Estimated by a model fitted to DFT

{"formula": "4H-SiC", "sg": "P63mc", "case": "Fe_Si-N_Si pair", "xc": "ML-HSE06", "binding energy (positive if they attract) (between neutral defects) [eV]": 1.74}
{"formula": "diamond-cubic Ge", "case": "nearest-neighbor pair of a Cu_i interstitial and tungsten in place of one germanium atom", "xc": "surrogate HSE06", "binding energy in the neutral charge state [eV]": 0.44}
{"formula": "HfZrO4", "sg": "Pc", "case": "complex of Li at a Zr site and Si substituting for Zr, an ordered alloy", "xc": "estimated HSE06", "charge-conserving binding energy for Li_Zr(-1) + Si_Zr(0) → Li_Zr–Si_Zr(-1) [eV]": 1.22}
{"formula": "wurtzite GaN", "case": "In on the Ga site beside As substituting for Ga", "xc": "estimated HSE06", "pair binding energy at total charge 0 [eV]": 0.12}